Approximate values: calculated results with some random noise added.

For reference, the approximate HSE migration barrier within the (0 0 1) plane for diffusion of aluminum-site lanthanum via aluminum vacancies in AlN (aluminium nitride) (q=-3) is 3.77 eV.
For N on O's site next to Ta on Hf's site in HfO2 (Pca21) (remark: some electrons of N_O–Ta_Hf(-6) may be the host's own; N_O–Ta_Hf(-6) may not be converged; some electrons of N_O–Ta_Hf(-8) may be the host's own; N_O–Ta_Hf(-8) may not be converged), the approximate PBE0 transition level (6−/8−) above E_v is about 6.15 eV.
For a complex of a nitrogen-for-oxygen substitution and a nitrogen-for-oxygen substitution (NO–NO) in hexagonal lanthanum sesquioxide (remark: a level of N_O–N_O may be missing), approximate HSE gives the metastable double donor level (2+/+) below E_c as 1.49 eV.
The short answer is that the approximate HSE donor level (+/0) below E_c for Si on Hf's site next to a vacancy of Hf in HfSiO4 (I41/amd) (remark: the host may rearrange around Si_Hf–v_Hf(+1)) is about 6.6 eV.
In this work, the segregation energy at the most favorable site for Co with Y in solid solution (450 K) at the approximate r²SCAN level is about -3.1 eV.
The E_m (3D) that approximate HSE assigns to N migration by the vacancy mechanism in GeO2 (P3121, α-quartz, on O's site, paired with a vacancy of O, charge +1) (remark: r2SCAN's barrier changed by -0.34 eV from the smaller supercell to the larger, so it may not be converged in the cell's size; In r2SCAN a form with the empty site further from the guest, or the host further rearranged, lies up to 1.4 eV below the lowest compact form; The r2SCAN search in 243 sites also met a path whose top is at only about 2.0 eV) is 3.2 eV.
In approximate r²SCAN, the work per unit area to separate the interface without relaxation associated with the AgHf–a-HfO₂ interface (remark: a learned potential made the glass) is 1.8 J m⁻².
In the approximate r²SCAN description of W in hcp Co at 400 K, the segregation energy at the most favorable site is about -0.17 eV.
With approximate LDA (VASP, on a learned potential's structure, mesh ang: 32), the ΔE_seg per defect for a Σ11(332) grain boundary in copper with sulfur replacing the host atom at the most spacious site is -0.45 eV.
If approximate r2SCAN (VASP, relaxed) is used for the Se-doped a-Ti₀.₅₀Si₀.₅₀/Si contact (sample 11, dopant on Si site 1 in the film, coordination 6 Ti + 2 Si), the resulting segregation energy ΔE_seg vs. bulk is -1.7 eV.
System: interstitial titanium diffusion in YF₃ (yttrium(III) fluoride) (Pnma, orthorhombic, q=+2, unpaired electrons: 2); functional: approximate r²SCAN; migration barrier E_m in the [0 1 0] direction: about 1.31 eV.
In the approximate r²SCAN description of interstitial phosphorus diffusion in InGaZnO₄ (indium gallium zinc oxide) (P2/m, ordered crystalline, q=+5) (remark: In r2SCAN a form with the displaced host atom further from the guest, or the host further rearranged, lies up to 0.3 eV below the lowest compact form), the migration barrier E_m in the [0 1 0] direction is about 2.60 eV.
Here the electron barrier height for the Si(100)/NiSi interface, with Al segregation (remark: this method failed its lab check) is given by approximate r2SCAN with HSE06 band edges as about 0.81 eV.
For a system consisting of C on O's site next to interstitial H in monoclinic HfO2 (P21/c), the approximate HSE metastable transition level (4+/3+) below E_c is about 4.30 eV.
Here the ΔE_seg (bulk Si → interface) for substitutional Tl on Ge or Si sites at the Si₀.₇₅Ge₀.₂₅/Si(110) interface (1.19×10¹⁴ per cm²) (remark: the alloy is an ordered stand-in) is given by approximate r²SCAN as about -0.08 eV.
